Crystal, Space group, Theory, Shear modulus μ [GPa]
ErLaO2(O2), Cm, ML-r2SCAN, 58
Nb5Pd10MgB4, P-31m, ML-r2SCAN, 70
Y8Sc23FeO48, P2, ML-r2SCAN, 80
HfTaW2C4, Cmcm, ML-r2SCAN, 211
Na2SnBrCl3, Imm2, ML-r2SCAN+rVV10, 8.8
In3OF5, P-1, ML-r2SCAN, 28.3
CaZn6, Fm-3m, ML-r2SCAN+rVV10, 37.7
Na2Mn2Si2O7, P21/c, ML-r2SCAN+U, 38.3